Approximate values from a learned model for possibly hypothetical materials (not simulated directly)

ML-r2SCAN meta-GGA predicts that Ca<sub>5</sub>ScInO<sub>8</sub> [P-1] has a cohesive energy E<sub>c</sub> of 5.72 eV/atom.

ML-r2SCAN+rVV10 gives As<sub>2</sub>S<sub>3</sub> [R-3m] a cohesive energy E<sub>c</sub> of 3.20 eV/atom.

ML-r2SCAN+rVV10 gives Ta<sub>10</sub>InN<sub>9</sub> [C2] a cohesive energy E<sub>c</sub> of 7.62 eV/atom.

ML-r2SCAN meta-GGA predicts that Y<sub>2</sub>Rh<sub>3</sub>Ga [R-3m] has a cohesive energy E<sub>c</sub> of 5.49 eV/atom.